Machine-learning estimates.

[ML-r²SCAN, against HSE06's band edges] As2 Mg1 (space group Pna21), point defect In_As: trap depth of the deepest defect level, relative to the nearest band edge = 0.67 eV
[ML-r²SCAN, against HSE06's band edges] Bi2O2(SO4) (space group C2/c), Co on Bi's site: trap depth of the deepest defect level, relative to the nearest band edge = 1.48 eV
[ML-r²SCAN+rVV10, against HSE06's band edges] ordered Mg0.75Cd0.25Te (space group P-43m), point defect Li_i: trap depth of the deepest defect level, relative to the nearest band edge = 0.275 eV
[ML-r²SCAN+rVV10, against HSE06's band edges] tungsten disulphide (WS2) (space group P63/mmc), point defect Y_W: trap depth of the deepest defect level, relative to the nearest band edge = 0.403 eV
[ML-r²SCAN, against HSE06's band edges] CaSrCu4O4 (space group I-4m2), F on O's site: trap depth of the deepest defect level, relative to the nearest band edge = 1.18 eV
[ML-r²SCAN, against HSE06's band edges] Hf2 O6 Sn1 (space group Pbcn), point defect Ti_Hf: trap depth of the deepest defect level, relative to the nearest band edge = 1.12 eV
[ML-r²SCAN, against HSE06's band edges] NaGe2N3 (space group Cmc21), Na vacancy: trap depth of the deepest defect level, relative to the nearest band edge = 0.91 eV
[ML-r²SCAN+rVV10, against HSE06's band edges] GeSe2 (space group Fdd2), Al on Ge's site: trap depth of the deepest defect level, relative to the nearest band edge = 0.68 eV
[ML-r²SCAN+rVV10, against HSE06's band edges] antimony(III) sulfide (Sb2S3) (space group C2/m), point defect Pd_i: trap depth of the deepest defect level, relative to the nearest band edge = 0.74 eV
[ML-r²SCAN, against HSE06's band edges] As1 Bi3 O7 (space group P63), point defect Mg_Bi: trap depth of the deepest defect level, relative to the nearest band edge = 0.81 eV
[ML-r²SCAN, against HSE06's band edges] Be1 C1 N2 (space group I-4m2), point defect Al_i: trap depth of the deepest defect level, relative to the nearest band edge = 2.44 eV
[ML-r²SCAN+rVV10, against HSE06's band edges] α-hafnium nitride bromide, point defect Si_N: trap depth of the deepest defect level, relative to the nearest band edge = 1.41 eV